Machine-learning estimates for possibly hypothetical materials

## YAuSc<sub>2</sub>Te<sub>6</sub> (space group Cmc2<sub>1</sub>)
ML-r²SCAN results
Young's modulus: 39.2 GPa

## Ni<sub>3</sub>CoN<sub>2</sub>F (space group P4/mmm)
ML-r²SCAN results
Young's modulus: 181 GPa